Compound	Symmetry	Theory	Imaginary part of the dielectric constant due to interband transitions at 1 eV
ThCoC2	Amm2	ML-DFT-r2SCAN	14.5
rhombohedral Hf₄BiC₂Sn	R3m, No. 160	ML-DFT-r2SCAN	32.1
LiCo3Ni4Si14	Immm	ML-DFT-r2SCAN	17.6
tetragonal AlIr₅Sc	P4/mmm, No. 123	ML-DFT-r2SCAN	55.1